compound & symmetry & functional & result \\
\hline
Hf$_{3}$Co$_{2}$Pd & P4/mmm & ML-r2SCAN meta-GGA & plasma frequency ω$_{p}$ 4.0 eV \\
BiIr2O7 (051) & Imm2 & ML-r2SCAN meta-GGA & vacuum work function 6.2 eV \\